ML estimates for materials that may not exist

Task: estimate the ML-r²SCAN+U result for the (211) facet of Al2MoO6 (space group P42/mnm, tetragonal).
Answer: surface energy per unit area 1.11 J/m2

Task: estimate the ML-r²SCAN+rVV10 result for the (310) facet of Na2AgSb (space group Cmcm, orthorhombic).
Answer: surface energy per unit area 0.53 J/m2

Task: estimate the ML-DFT (r2SCAN) result for the (113) surface of TiFe4Be3 (space group P4/mmm).
Answer: surface energy per unit area 2.43 J/m2

Q: What does ML-DFT (r2SCAN) give for the (110) facet of barium bromate (space group Fdd2, orthorhombic)?
A: The surface energy per unit area is 0.28 J/m2.